ML-r2SCAN+U and HSE06 predicts that Mn(AsF6)2 (P21) has a low-frequency dielectric constant of 4.49. ML-hybrid DFT (HSE06) gives B₂CaAl₄HfO₁₂ (Pm) a low-frequency dielectric constant of 12.3. ML-r2SCAN and r2SCAN+rVV10 gives InSn₂I₅ (Cmcm) a low-frequency dielectric constant of 42.4. ML-PBEsol+U gives ytterbium oxide chloride (P4/nmm) a low-frequency dielectric constant of 15.1. ML-DFT (r2SCAN) predicts that CuAl₅O₈ (F-43m) has a low-frequency dielectric constant of 11.0. ML-r2SCAN and r2SCAN+rVV10 gives KMg₂AlTe₄ (I-42m) a low-frequency dielectric constant of 8.4. ML-DFT (r2SCAN) gives LiPuHfS₄ (Imma) a low-frequency dielectric constant of 18.3. ML-DFT (r2SCAN) gives Ba3CaB8O16 (Pba2) a low-frequency dielectric constant of 7.3. ML-DFT (r2SCAN) gives BaTa2N4 (Cc) a low-frequency dielectric constant of 12.0. ML-DFT (r2SCAN) gives sodalite-type Mg₄P₆N₁₂S a low-frequency dielectric constant of 7.2. ML-DFT (r2SCAN) gives CuCo₄GaS₈ (F-43m) a low-frequency dielectric constant of 13.7. ML-DFT (r2SCAN) gives TlTeO₂(NO₃)₃ (R-3c) a low-frequency dielectric constant of 8.4. ML-DFT (r2SCAN) gives Cd3Te2S (P21) a low-frequency dielectric constant of 10.5. ML-r2SCAN and r2SCAN+rVV10 gives Rb3YPu2S6 (C2/m) a low-frequency dielectric constant of 11.7. ML-r2SCAN+U and HSE06 predicts that CuNbF₆ (P-1) has a low-frequency dielectric constant of 7.3. ML-r2SCAN+U+rVV10 and HSE06 predicts that Fr₃CoBr₅ (I4/mcm) has a low-frequency dielectric constant of 6.14. ML-r2SCAN+U and HSE06 predicts that Fe₃Rh₇O₁₄ (Cc) has a low-frequency dielectric constant of 14.1. ML-r2SCAN and r2SCAN+rVV10 predicts that ScInS3 (R3c) has a low-frequency dielectric constant of 19.8. ML-r2SCAN and r2SCAN+rVV10 gives Cs₃SrAgSb₂ (P6₃/mmc) a low-frequency dielectric constant of 12.3. ML-hybrid DFT (HSE06) gives calcium magnesium tungstate (R3) a low-frequency dielectric constant of 18.8. ML-DFT (r2SCAN) predicts that Na₂ReN₃ (R3) has a low-frequency dielectric constant of 8.1. ML-DFT (r2SCAN) gives Sr₄LiCaSb₃O₁₃ (Im-3m) a low-frequency dielectric constant of 25.4. ML-DFT (r2SCAN) gives BaGe(PO4)2 (C2/m) a low-frequency dielectric constant of 9.1. ML-DFT (r2SCAN) gives LiSrPuO5 (C2/c) a low-frequency dielectric constant of 13.5. ML-r2SCAN+U and HSE06 gives Zn₃FeWC₂O₁₀ (P2₁/c) a low-frequency dielectric constant of 11.8. ML-hybrid DFT (HSE06) gives Hf3ThO8 (P-1) a low-frequency dielectric constant of 20.6. ML-r2SCANh predicts that CuNiGeSe₄ (I-4) has a low-frequency dielectric constant of 11.9. ML-DFT (r2SCAN) predicts that Sr₂ThSi₂O₈ (R-3m) has a low-frequency dielectric constant of 18.9. ML-DFT (r2SCAN) gives AlTiNbO₆ (P4₂nm) a low-frequency dielectric constant of 54.3. ML-DFT (r2SCAN) gives Sc2GeS5 (Pbam) a low-frequency dielectric constant of 19.6. ML-r2SCAN and r2SCAN+rVV10 gives ordered ZrSe₁.₅S₁.₅ (Pm) a low-frequency dielectric constant of 10.8. ML-HSEsol gives RaCuNbS₄ (I-4) a low-frequency dielectric constant of 9.3.